Neural-network predictions for materials that may not exist:

With ML-r2SCAN+rVV10 with HSE06 band edges, we obtain for Co(0001) on Ga2O3(010) (β-gallia structure) an electron barrier of 1.08 eV.
Calculations on Ru(0001) on MgF2(110) (rutile structure) with ML-r2SCAN+rVV10 with HSE06 band edges yield an electron barrier of 3.10 eV.
With ML-r2SCAN+rVV10 with HSE06 band edges, we obtain for Rh(001) in contact with LaOBr(001) (matlockite type) an electron barrier of 1.69 eV.
Calculations on Al(111) in contact with KTaO₃(110) (cubic perovskite type) with ML-r2SCAN+rVV10 with HSE06 band edges yield an electron barrier of -0.56 eV.
With ML-r2SCAN+rVV10 with HSE06 band edges, we obtain for Sb(0001) in contact with MgCO₃(101̄4) (calcite type) an electron barrier of 2.97 eV.
Calculations on Cu₃Au(111) in contact with Bi₂O₃(1̄01) (bismite type) with ML-r2SCAN+rVV10 with HSE06 band edges yield an electron barrier of 1.58 eV.
With ML-r2SCAN+rVV10 with HSE06 band edges, we obtain for TiAl(101) in contact with CaCO₃(101̄4) (calcite type) an electron barrier of 2.72 eV.
Calculations on Zn(0001) on CaTiO3(100) (orthorhombic perovskite structure) with ML-r2SCAN+rVV10 with HSE06 band edges yield an electron barrier of 0.19 eV.
Calculations on Rh(111) in contact with AlN(101̄0) (wurtzite type) with ML-r2SCAN+rVV10 with HSE06 band edges yield an electron barrier of 3.43 eV.
Calculations on In(101) in contact with Al₂O₃(011̄2) (corundum structure) with ML-r2SCAN+rVV10 with HSE06 band edges yield an electron barrier of 3.66 eV.
Calculations on Tl(0001) on BeAl2O4(100) (olivine structure) with ML-r2SCAN+rVV10 with HSE06 band edges yield an electron barrier of 4.76 eV.
With ML-r2SCAN+rVV10 with HSE06 band edges, we obtain for Ir(111) on ScPO4(100) (zircon structure) an electron barrier of 2.65 eV.
Calculations on NiAl(110) in contact with AlN(101̄0) (wurtzite type) with ML-r2SCAN+rVV10 with HSE06 band edges yield an electron barrier of 3.04 eV.
With ML-r2SCAN+rVV10 with HSE06 band edges, we obtain for CuZn(110) in contact with Sr-terminated SrZrO₃(010) (orthorhombic perovskite type) an electron barrier of 2.14 eV.
With ML-r2SCAN+rVV10 with HSE06 band edges, we obtain for Hf(0001) in contact with Sb₂O₃(100) (valentinite type) an electron barrier of 1.00 eV.
Calculations on W(110) in contact with BeO(101̄0) (wurtzite type) with ML-r2SCAN+rVV10 with HSE06 band edges yield an electron barrier of 5.20 eV.
With ML-r2SCAN+rVV10 with HSE06 band edges, we obtain for Rh(111) in contact with Li₂CO₃(001) (zabuyelite type) an electron barrier of 4.35 eV.
Calculations on In(101) in contact with Li₂CO₃(001) (zabuyelite type) with ML-r2SCAN+rVV10 with HSE06 band edges yield an electron barrier of 3.33 eV.
Calculations on Ag(001) in contact with Nb₂O₅(110) (B-type pentoxide type) with ML-r2SCAN+rVV10 with HSE06 band edges yield an electron barrier of 1.12 eV.
With ML-r2SCAN+rVV10 with HSE06 band edges, we obtain for Ni(111) in contact with YTaO₄(1̄11) (M′-fergusonite type) an electron barrier of 1.94 eV.
Calculations on Co(0001) in contact with NaTaO₃(120) (orthorhombic perovskite type) with ML-r2SCAN+rVV10 with HSE06 band edges yield an electron barrier of 0.29 eV.
With ML-r2SCAN+rVV10 with HSE06 band edges, we obtain for Re(0001) in contact with SiO₂(100) (rutile structure) an electron barrier of 2.92 eV.
Calculations on Ni(001) in contact with MgAl₂O₄(001) (spinel type) with ML-r2SCAN+rVV10 with HSE06 band edges yield an electron barrier of 3.18 eV.
Calculations on Pt(111) on LiTaO3(10−10) (lithium niobate structure) with ML-r2SCAN+rVV10 with HSE06 band edges yield an electron barrier of 2.26 eV.
With ML-r2SCAN+rVV10 with HSE06 band edges, we obtain for Ag(001) in contact with BN(0001) (layered boron nitride structure) an electron barrier of 2.68 eV.
With ML-r2SCAN+rVV10 with HSE06 band edges, we obtain for Sn(100) in contact with BaO(110) (rock salt type) an electron barrier of 0.42 eV.
Calculations on Re(0001) in contact with SrF₂(111) (fluorite type) with ML-r2SCAN+rVV10 with HSE06 band edges yield an electron barrier of 3.38 eV.
Calculations on Ga(010) in contact with Ca-terminated CaZrO₃(010) (orthorhombic perovskite type) with ML-r2SCAN+rVV10 with HSE06 band edges yield an electron barrier of 1.63 eV.
With ML-r2SCAN+rVV10 with HSE06 band edges, we obtain for Ce(001) in contact with CaTiO₃(100) (orthorhombic perovskite type) an electron barrier of -0.04 eV.
With ML-r2SCAN+rVV10 with HSE06 band edges, we obtain for Ta(110) in contact with ZnWO₄(010) (wolframite type) an electron barrier of 0.39 eV.
Calculations on Ga(010) in contact with SrO(001) (rock salt type) with ML-r2SCAN+rVV10 with HSE06 band edges yield an electron barrier of 2.30 eV.
With ML-r2SCAN+rVV10 with HSE06 band edges, we obtain for In(101) in contact with LiTaO₃(112̄0) (lithium niobate type) an electron barrier of 0.92 eV.